Q: What does ML-r2SCAN give for Hf2Rh3Ga2 in R3m?
A: The elastic constant (C44) is 60.2 GPa.

Q: What does ML-r2SCAN give for Ca2Pd6As5 in I4/mmm?
A: The elastic constant (C44) is 30.5 GPa.

Task: estimate the ML-r2SCAN result for Mg8Ag6Al in R-3.
Answer: elastic constant (C44) 27.0 GPa

Task: estimate the ML-r²SCAN+rVV10 result for SrAgScO3 in P2_1/m.
Answer: elastic constant (C44) 25.0 GPa

Task: estimate the ML-r2SCAN result for Li16InGeAu12 in P4/nmm.
Answer: elastic constant (C44) 30.5 GPa

Q: What does ML-r²SCAN+U give for RbMnTiF7 in Cmcm?
A: The elastic constant (C44) is 18.6 GPa.

Task: estimate the ML-r2SCAN result for LaSi in Cmcm.
Answer: elastic constant (C44) 43.0 GPa

Q: What does ML-r²SCAN+rVV10 give for Th3ZrBi2Sb2 in Pm?
A: The elastic constant (C44) is 53.9 GPa.

Task: estimate the ML-r2SCAN result for HfRuW in Imma.
Answer: elastic constant (C44) 86.9 GPa

Q: What does ML-r²SCAN+rVV10 and r²SCAN give for CsHoGeS4 in P2_12_12_1?
A: The elastic constant (C44) is 11.1 GPa.

Task: estimate the ML-r2SCAN result for K5AuF8 in I-4.
Answer: elastic constant (C44) 13.0 GPa

Task: estimate the ML-r2SCAN result for Cs3OsF7 in P4/mbm.
Answer: elastic constant (C44) 12.6 GPa